VF4 bilayer / ML-r²SCAN+rVV10 (remark: this method failed a lab check) / work of separation W_sep 0.27 J/m²
Zn2PN3 (100) (Cmc21)/AgAlO2 (10-10) (P63/mmc) junction / ML-r²SCAN+rVV10 with HSE06 band edges / valence-band offset (Zn2PN3 minus AgAlO2) 0.9 eV
Fr-Tl-Pb compound FrTlPb [#8] / ML-r2SCAN / ΔEf -0.2 eV/atom
Tb4Rh7Sb6 [Im-3m], neutral Sb vacancy, Sb-rich / ML-r²SCAN+rVV10 / formation energy E_f 2.5 eV
double perovskite O6SbSr2Y, (010) facet, from the bulk band edges / ML-HSE06 / ionization energy 7.3 eV
calcium vanadium nitride Ca12V3N13 [#9] / ML-HSE06 / high-frequency dielectric constant 5.2
a-ZrO2 with a FeTi metal gate / ML-r2SCAN (remark: a learned potential made the glass) / work of separation W_sep without relaxation 3.9 J/m²
cesium praseodymium zinc hydride CsPrZnH6 [#166] / ML-r2SCAN / incompressibility 28 GPa
amorphous Ti0.9Nb0.1O2.05 on GaN / ML-r²SCAN with hybrid band edges (remark: a learned potential made the glass; this method failed a lab check) / CBO (Ti0.9Nb0.1O2.05 relative to GaN) 0.6 eV
Li-Nd-Bi compound LiNdBi2 [#129], (112) facet / ML-r2SCAN / vacuum work function 3.9 eV
lithium chromium rubidium oxide Li3CrRb2O6 [#12] / ML-r²SCAN+U+rVV10 / ΔEf -1.7 eV/atom
magnesium vanadium chromium silicide Mg7VCr8Si11 [#164] / ML-r2SCAN / predicted band gap Eg 0.0 eV